Estimates from a network trained on simulations for possibly hypothetical materials (not simulated directly)

Calculations on the (10-14) surface plane of ordered Ta<sub>0.5</sub>Nb<sub>0.5</sub>N [R-3m, rhombohedral] with ML-RPBE yield a RPBE adsorption energy of H of -0.25 eV. Calculations on Ge3Bi3Te6AuI4 [I-4m2] with ML-r2SCAN+D4 yield a bulk modulus B of 22.3 GPa. With ML-r2SCAN, we obtain for Zn2FeCoSi4O12 [I-4] a modulus of rigidity of 36.9 GPa. With ML-r2SCAN+rVV10, we obtain for silicon arsenide [Cmc2<sub>1</sub>, orthorhombic] (absolute temperature 300 K) a lattice thermal conductivity κ<sub>pure</sub> of isotopically pure material of 27.9 W m⁻¹ K⁻¹. Calculations on the (201) surface of SmSiAs2P [P21] with ML-r2SCAN yield a surface energy σ of 0.71 J m⁻². With ML-r2SCAN+rVV10, we obtain for W(110) on LaB6(111) (calcium hexaboride structure) (remark: this method failed a lab check) an ideal work of separation (W<sub>sep</sub>) of 3.27 J m⁻². With ML-r2SCAN, we obtain for Ac<sub>2</sub>Fe<sub>6</sub>Ga [Fm-3m, cubic] a predicted E<sub>gap</sub> of 0.00 eV. Calculations on NbVS<sub>6</sub> [P2<sub>1</sub>/m, monoclinic] with ML-r2SCAN+D4 yield a predicted E<sub>gap</sub> of 0.00 eV. With ML-r2SCAN, we obtain for AuIrPd2Si [P4/mmm] a plasma energy ħω_p of 4.09 eV. With ML-G0W0 with spin-orbit coupling, we obtain for NaGaSe<sub>2</sub> [P-3, trigonal] a predicted E<sub>gap</sub> of 3.25 eV. Calculations on non-crystalline La<sub>20</sub>Bi<sub>14.8</sub>Y<sub>5.2</sub>O<sub>60</sub> with ML-r2SCAN (remark: a learned potential made the glass) yield a static dielectric constant of 22.4. With ML-r2SCAN with HSE06's shift, we obtain for non-crystalline Ba<sub>18.5</sub>In<sub>11.6</sub>W<sub>8.5</sub>O<sub>61.4</sub> (remark: a learned potential made the glass; this method failed a lab check) a predicted E<sub>g</sub> (Tauc) of 4.19 eV. With ML-r2SCAN+rVV10, we obtain for Pnma CaTiO3(001) on Pca21 Bi2MoO6(100) (remark: this method failed a lab check) a separation work of 1.62 J m⁻². With ML-HSE06, we obtain for the (001) surface of K2CrF5 [Pnma] (from the bulk band edges) a valence band maximum below the vacuum level of 6.23 eV. Calculations on PbPtOSe [P4/nmm, tetragonal] with ML-r2SCAN yield a bulk modulus B of 72 GPa. With ML-r2SCAN+rVV10, we obtain for the (2-1-16) surface plane of Na<sub>2</sub>SiSeO<sub>6</sub> [R3, rhombohedral] a surface energy σ of 0.81 J m⁻².